Machine-learning estimates, not calculations

[ML-r2SCAN+rVV10] Mo3Ge(100)/ZrRu(100) junction: work of interfacial separation = 4.61 J/m^2
[ML-r2SCAN+rVV10] BaMoO3(100)/PdGa(100) junction: work of interfacial separation = 1.43 J/m^2
[ML-r2SCAN+rVV10] LaPb3(110)/MgTe2(110) junction (remark: this method failed a lab check: work of separation): work of interfacial separation = 1.4 J/m^2
[ML-r2SCAN+rVV10] ScPdSb(110)/SrS(100) junction: work of interfacial separation = 0.81 J/m^2